Machine-learning estimates, not calculations

estimated r2SCAN+rVV10 run on fcc Rh(111) on top of tetragonal Ni2B(110) finished: separation work = 4.44 J/m2
estimated r2SCAN+rVV10 run on P63/mmc Ru(10-11) on P21/m TiS3(001) (remark: this method failed a lab check: work of separation) finished: separation work = 2.52 J/m2